Estimates, from a fitted model

For each compound: ML-estimated highest phonon frequency [wavenumbers]; ML-estimated formation enthalpy [eV/atom]
Zn11C2N10, 1628 -0.15
Ca3As8O22, 805 -1.9
RbAlH2CO5, 3039 -2.0
BaCS3, 1167 -1.1
Pb0.1Sn0.9Te, 49.9 -0.31
Eu2H16Se3O20, 2600 -1.3
Hf2C, 563 -0.8
AgFeF3, 445 -2.0
Ba2LiC6N6O, 2360 -0.54
EuB5ClO11, 1554 -2.5
LiCdCO3F, 1566 -2.0
RbLiMoO4, 934 -2.3
Rb3Dy2F9, 475 -3.8
NaGe2P2, 394 -0.29
Co(AuF4)F, 602 -1.6
GdBi3(NdO3)4, 645 -2.8